* Ba<sub>3</sub>ZrMnBe<sub>3</sub>Se<sub>9</sub> in Pnnm, No. 58: ML-r²SCAN+rVV10 shifted to the HSE06 gap predicted absorption threshold measured from the band-gap energy 0.286 eV